Estimates, from a fitted model

Columns: ML-estimated melting point T_m [K]; ML-estimated linear thermal expansion coefficient [10⁻⁶/K]; ML-estimated atomic volume [Å³]
La2Sm2ScNi14Au2 = 1451 12 15.28
CsMgF3 = 1124 26 16.58
Ag6TaVSe8 = 1003 14 26.0
Nd2Tl6SeO5 = 1099 17 21.8
GdCe = 1155 10 33.5
Zn0.9P0.1 = 755 23 15.72
TmCoIn5 = 1202 16 21.7
ZrMn2O4 = 1885 9 12.04
GeWY = 2195 9 19.64
scandium iodide = 1009 25 38.3
Rb2Al3AgF12 = 970 16 13.69
GaCoBTe4 [I-42m, No. 121] = 1025 11 25.0
Eu2Ni = 877 23 30.2
NbP2 = 1929 6.8 15.59
CsP = 909 30 35.5
Mn4Sn11 = 833 19 21.4
PbCo = 1089 14 18.46
RbCaI3 [Cmcm] = 847 35 42.4
ZrPt2 [P6_3/mmc, No. 194] = 2181 9 16.96
Sc2SeS4 = 1270 12 20.7
CCe [Fm-3m, No. 225] = 2218 9 18.72
Bi2Ir3SeS = 1335 10 20.4
Ba(InGe)2 = 997 16 27.3
ErBe13 = 1899 9 9.48
Ni12W = 1592 11 11.16
Rb3FeBr5 = 757 31 34.8
Na21VBi2S16 = 1024 28 23.0
Rb3TbCl6 = 1073 32 34.9
Ir2O = 1857 5.0 12.60
CeS2O8 [Pbca, No. 61] = 809 13 13.92
V8Cr = 1989 9 13.56
AgSm(PSe3)2 = 1068 13 24.8